Machine-learning estimates, not calculations

When a nearest-neighbor $\mathrm{Al_{Hf}}$–$\mathrm{Cd_{Hf}}$ pair in hafnium oxide HfO$_2$ (space group Pca2$_1$, #29) is calculated with surrogate HSE06 hybrid DFT (remark: shallow levels aren't counted), the (+/0) CTL above the VBM is 0.57 eV.